Estimates, from a fitted model

Columns: ML-estimated enthalpy of formation [eV/atom]; ML-estimated Debye temperature θ_D [kelvins]
AlN0.9P0.1 | -1.5 870
GdSi3As5 | -0.45 290
Ba3O4 [#62] | -2.6 260
B3Ho [Pm-3m] | -0.61 590
V3P2O9 | -2.6 540
AgSO | -0.61 200
YK3Cl6 [#225] | -2.4 210
Sm3CsF10 | -4.2 300
CrZnH6O7 | -1.3 370
MgCs6O4 | -1.5 140
LiSe | -1.0 260
ErNa3N6O18 | -1.0 280
Ca2CuF6 [Cmce] | -3.4 460
AgCeSb2Cl10 | -1.4 170
Ti0.939As0.0133P0.0756O1.972 | -3.2 620
HfNi2O | -1.3 320
CoSe0.2225S0.6675 | -0.47 390
Mo3.96W0.04N4.6O0.48 [I4/m] | -0.58 570
CBr | 0.10 170
Pr2Ti2O7 [Fd-3m] | -3.6 520
CuIr2 | 0.06 360
Cr2Pt | -0.16 380
AgReTe4 | -0.09 160
BiSe3 [#14] | -0.22 160
Al4YLa | -0.55 400
C2TiGa [Fm-3m] | -0.34 650
RbF2 | -2.0 180
HgIn2Te2Se8 | -0.27 160
Zr5As6 | -1.2 350
Pb5S2Br0.6I5.4 | -0.61 120
ScBr3 [R-3] | -2.0 170
TlNiF3 | -2.1 320